Machine-learning estimates, not calculations

{"formula": "polar orthorhombic HfO2", "case": "one Be atom in place of a host Hf atom and Sc substituting for Hf on neighbouring sites", "xc": "ML-estimated HSE06", "binding energy (positive if they attract) (Fermi level at mid-gap) [eV]": -0.18}
{"formula": "SiC", "sg": "P63mc", "case": "Sr_Si with a neighbouring V_Si with charge +2, 4H", "xc": "estimated r2SCAN", "migration enthalpy [eV]": 4.72}